Approximate values from a learned model (not first-principles results)

With ML-DD-RSH-CAM, we obtain for S vacancy in KCu2VS4 (space group Ama2) (remark: further charges may be stable) a transition level above valence band (0/-1) of 2.34 eV.
Calculations on amorphous Bi36As35Hf29 with ML-r2SCAN+rVV10 (remark: a learned potential made the glass) yield a formation energy of -0.35 eV/atom.